Machine-learning estimates.

When ZnSe/InGaAs (In fraction 0.5) on GaAs(110) is calculated with ML-HSE06 + SOC (remark: this method failed a lab check), the hole barrier from the first layer into the second is -1.17 eV.
We ran ML-r2SCAN on the (001) tetragonal Au5Zn3 surface (space group P4/mmm) and found that its surface energy is 0.92 J/m².
We ran ML-PBE0 on Ca4HfTi3Si4O20 (space group R3) and found that its static dielectric constant is 23.4.
We ran ML-HSEsol on monoclinic Ca2TaGaIr2O12 (space group C2/c) and found that its static dielectric constant is 24.2.
We ran ML-r2SCAN on hexagonal TmNi6Si4 (space group P-6m2) and found that its plasma frequency is 3.36 eV.
When the (011) orthorhombic Ba24Ca11TlO36 surface (space group Pmmm) is calculated with ML-r2SCAN, the surface energy is 0.59 J/m².
When Li on Sr's site in Sr3Ga2O6 (space group I4/mmm) is calculated with ML-DD-RSH-CAM (remark: further charges may be stable), the transition level above valence band (0/-1) is 1.47 eV.
When monoclinic CuScHf3Ge4Se12 (space group P21) is calculated with ML-r2SCAN, the electronic permittivity by r2SCAN is 10.2.
We ran ML-r2SCAN+U on a learned potential's paths on V_Co migration in triclinic Ca2Mn2AlCo2O10 (space group P1) (ion charge: 3, path: the easiest) and found that its migration barrier is 1.63 eV.
When trigonal ZnHfN2 (space group P3m1) is calculated with ML-r2SCAN+rVV10, the bulk modulus is 206 GPa.
When SrTiO3/SrSnO3 on BiInO3(001) is calculated with an ML model of a dielectric-dependent hybrid + SOC (remark: this method failed a lab check), the hole barrier from the first layer into the second is 1.02 eV.
We ran ML-HSE06 on orthorhombic TlLu2Cl7 (space group Cmmm) and found that its predicted band gap is 5.36 eV.
We ran ML-r2SCAN, from the Fermi surface on Ta2Se3 (space group P21/m) and found that its mean plasma frequency is 1.95 eV.
When a neutral Ga vacancy in tetragonal Sc4HfGa5 (space group P4/mmm) (Ga-rich) is calculated with ML-r2SCAN, the formation energy is 1.25 eV.
When LuSc2Si13Os4 (space group R-3) is calculated with ML-r2SCAN, the plasma frequency is 2.05 eV.
We ran ML-r2SCAN on orthorhombic RhIrAuZn (space group Pmmm) and found that its formation energy is -0.06 eV per atom.